Within ML-r2SCAN, amorphous Al0.41Mg0.36B0.23Ox (remark: a learned potential made the glass) is found to have a static relative permittivity of 7.7. Within ML-r2SCAN, the (101) facet of orthorhombic sodium magnesium phosphate (NaMgPO4) in Pnma (from the bulk band edges) is found to have an ionization energy of 5.75 eV.